# Values estimated by a neural network for real and hypothetical materials

Formula & Symmetry & Case & Functional & Remark & Result \\
\hline
triclinic Sr$_4$Sn$_4$O$_{11}$ & P1 & Na at an interstitial site & an ML model of the study of a defect (r2SCAN, against HSE06's band edges) & further charges may be stable & defect's formation energy in mid-gap, under the growth that favours it 2.70 eV \\
Ni2V4MoO15 & C2/m & Ni on Mo's site, in the growth that favours it most & ML-r2SCAN with HSE06 band edges & further charges may be stable & formation energy with Fermi level in mid gap 4.42 eV \\
Na2Mg2Al(PO4)3 & Iba2 & O vacancy, in the growth that favours it most & ML-r2SCAN+rVV10 with HSE06 band edges & further charges may be stable & formation energy with Fermi level in mid gap 1.52 eV \\
triclinic Ca$_2$TiSnSi$_2$O$_{10}$ & P$\bar{1}$ & substitutional Pr impurity at the Ca site, optimal growth conditions for forming the defect & ML-r2SCAN with HSE06 band edges & further charges may be stable & formation energy with Fermi level in mid gap -0.67 eV \\